crystal  space group  functional  result
YRh2Al10  Cmcm  ML-r2SCAN  rms Fermi velocity 4.1 ×10⁵ m/s
AuTl<sub>3</sub>I<sub>2</sub>  Immm  ML-r²SCAN+rVV10 shifted to the HSE06 gap  refractive index at 589 nm (along c) 3.5
Sn5SeS4  Ama2  ML-r²SCAN+rVV10  estimated least direct gap 0.9 eV
SOF2  P21  ML-r2SCAN  ionic permittivity 1.7